Machine-learning estimates, not calculations

monoclinic HfO2, Ti on the Hf sublattice and the W_Hf substitutional defect on neighbouring sites by estimated HSE06 -> binding energy for Ti_Hf(-1) + W_Hf(0) → Ti_Hf–W_Hf(-1) 0.04 eV